Surrogate-model predictions

## cubic ScS(100) deposited on hexagonal Ta₅N₆(0001)
surrogate r2SCAN+rVV10 results
interface separation energy: 1.4 J/m^2

## orthorhombic ZrPtGe(001) deposited on monoclinic BiO₂(111)
surrogate r2SCAN+rVV10 results
remark: this method failed a lab check: work of separation
interface separation energy: 4.4 J/m^2

## tetragonal YSi₂(001) deposited on orthorhombic perovskite SrRuO₃(010)
surrogate r2SCAN+rVV10 results
interface separation energy: 3 J/m^2

## cubic Cs₂PtCl₆(100) deposited on scheelite CaWO₄(001)
surrogate r2SCAN+rVV10 results
interface separation energy: 0.2 J/m^2